Calculated results with some random noise added

approximate HSE06 predicts that aluminum substituting for gallium paired with a manganese atom occupying a gallium site in wurtzite GaN (space group P63mc) has a fixed-charge binding energy for Al_Ga(0) + Mn_Ga(0) → Al_Ga–Mn_Ga(0) of 0.34 eV.

approximate HSE06 predicts that S on O's site next to interstitial Cu in monoclinic HfO2 (remark: a level of S_O–Cu_i may be missing) has a pair binding energy for a Fermi level at the conduction band's bottom of 0.64 eV.

approximate HSE06 predicts that B at a site normally held by Si and Al at a site normally held by Si on neighbouring sites in diamond cubic Si has a binding energy (positive if they attract) (Al_Si(-1) + B_Si(-1) → Al_Si–B_Si(-2)) of -0.46 eV.

approximate HSE06 predicts that N at a site normally held by O and Mg occupying one Zn site on neighbouring sites in InGaZnO4 (space group P2/m) (an ordered alloy) has a pair binding energy (Mg_Zn(0) + N_O(-1) → Mg_Zn–N_O(-1)) of -0.15 eV.